Estimated by a model fitted to DFT

1. Si (space group Fd-3m), interstitial Zn diffusion, diamond-cubic, charge +1: ML-HSE06 long-range migration barrier 0.47 eV
2. α-quartz GeO2 (space group P3121), Ti_Ge substitutional defect as a nearest neighbour of Ti occupying one Ge site: surrogate HSE06 binding energy of the 0 complex 0.04 eV
3. cubic In2O3, nearest-neighbour configuration of the S_O substitutional defect and the S-on-O substitution: ML-HSE06 (remark: shallow levels aren't counted) location of ε(+4/+2) above the valence band edge 0.92 eV
4. C (space group Fd-3m), Ca_C + V_C complex, q = -2, diamond-cubic: ML-estimated r2SCAN migration energy 7.75 eV